Estimated by a model fitted to DFT

According to ML-HSE06 hybrid DFT, the Ag–Zr complex (Ag$_{\mathrm{Zn}}$–Zr$_{\mathrm{Zn}}$) in ZnSe has a binding energy (positive if they attract) (Fermi level at the valence band's top) of 0.33 eV.
At the ML-predicted HSE06 hybrid DFT level, Si on C's site next to a vacancy of C in 4H-SiC (P63mc) (remark: shallow levels aren't counted) shows a transition level below conduction band (-1/-2) of 0.4 eV.